Surrogate-model predictions

Crystal  System  Theory  E_bind ((Fe_Hf–Oᵢ)⁻³ from Fe_Hf⁻¹ + Oᵢ⁻², positive = bound) [eV]
baddeleyite-type HfO₂  Fe-O pair (Fe_Hf–Oᵢ)  estimated HSE06 hybrid DFT  -0.11